{"formula": "NbCr17Au7Ga11Al12", "sg": "#156", "xc": "ML-r2SCAN", "total magnetic moment per atom [Bohr magnetons per atom]": 0.001}
{"formula": "Ba2Zn3InO3F7", "sg": "#115", "xc": "ML-r2SCAN+rVV10 and r2SCAN", "vibrational frequency with the highest IR intensity [cm-1]": 369}